Estimates from a network trained on simulations

With ML-r²SCAN+rVV10 with HSE06 band edges, we obtain for PtSn(10-10) on CeO2(110) (remark: this method failed a lab check) an electron barrier of 0.74 eV.